Machine-learning estimates, not calculations

N migration by the interstitial mechanism in GeO2 [P42/mnm] (rutile, charge +3) was studied in ML-r²SCAN, where its migration barrier equals 1.19 eV.
Within ML-predicted r²SCAN, interstitial Bi diffusion in α-quartz silica [P3221] (q = -1) is found to have a migration barrier of 0.54 eV.
Ga migration by the vacancy mechanism in Ir [Fm-3m] (fcc, on Ir's site, paired with a vacancy of Ir) was studied in ML-predicted r²SCAN, where its migration barrier equals 2.35 eV.
Within surrogate HSE, interstitial Ga diffusion in tetragonal zirconia [P42/nmc] (q = +3) is found to have a migration barrier of 1.98 eV.